Estimates, from a fitted model

For each compound: ML-estimated high-frequency dielectric constant; ML-estimated heat of formation [eV per atom]; ML-estimated fundamental gap [eV]
ZrPCl: 7.2 -1.7 1.40
Ga3S4: 5.5 -1.0 2.91
B2Ti2O7: 4.08 -3.0 3.53
Mg0.644Fe0.276O: 3.78 -2.6 2.75
Ta3Cl8: 5.8 -1.4 1.24
KDyTe2: 6.1 -1.6 2.28
Ca2.88Y1.12Bi3: 13.1 -1.0 0.24
Ga0.88In0.12P: 9.1 -0.49 2.24
CdCu2SnSe3S: 8.7 -0.46 1.09
TlP: 14.6 0.00 0.41
Ba9Hf3Pb2Se19: 6.7 -1.8 1.49
Cd0.3Ca0.7O: 3.89 -2.7 4.14
LiLaO2: 4.07 -3.1 5.34
V3N5 (Imm2, orthorhombic): 13.5 -0.71 0.60
TeSn0.94Pb0.06: 45.3 -0.31 0.18
NdLuO3: 4.20 -3.8 5.43